| crystal | symmetry | theory | E_form [eV/atom] |
|---|---|---|---|
| Bi4CaSr | Pm | ML-r2SCAN+rVV10 | -0.66 |
| Cs2H2I2BrCl | P-1 | ML-r2SCAN+rVV10 | -1.12 |